Approximate values from a learned model (not simulated directly)

* orthorhombic SrSCl (space group Immm): ML-r²SCAN + spin-orbit coupling linear spin-splitting coefficient of the conduction band 0.0000 eV Å
* monoclinic francium potassium silver antimonide FrKAgSb (space group P2$_1$/m): ML-r²SCAN + spin-orbit coupling linear spin-splitting coefficient of the conduction band 0.0000 eV Å
* Rb3TaTeSe3 (space group R3m): ML-r²SCAN + spin-orbit coupling linear spin-splitting coefficient of the conduction band 0.0905 eV Å
* tetragonal potassium tungsten oxide K$_4$WO$_5$ (space group I4/m): ML-r²SCAN + spin-orbit coupling linear spin-splitting coefficient of the conduction band 0.0000 eV Å
* monoclinic ErIBr$_2$ (space group C2/m): ML-r²SCAN + spin-orbit coupling linear spin-splitting coefficient of the conduction band 0.0000 eV Å
* triclinic C$_{13}$H$_{17}$N$_3$O$_4$ (space group P$\bar{1}$): ML-r²SCAN + spin-orbit coupling linear spin-splitting coefficient of the conduction band 0.0000 eV Å
* orthorhombic sodium calcium chloride Na$_4$CaCl$_6$ (space group Cmcm): ML-r²SCAN + spin-orbit coupling linear spin-splitting coefficient of the conduction band 0.0000 eV Å
* tetragonal ordered Ba$_{0.375}$Sr$_{0.625}$Sn$_{0.5}$Ge$_{0.5}$O$_3$ (space group P4$_2$nm): ML-r²SCAN + spin-orbit coupling linear spin-splitting coefficient of the conduction band 0.0232 eV Å